crystal	space group	functional	predicted band-gap energy [eV]
MnSi7Ta4	Imm2, no. 44	ML-DFT (r2SCAN)	0.0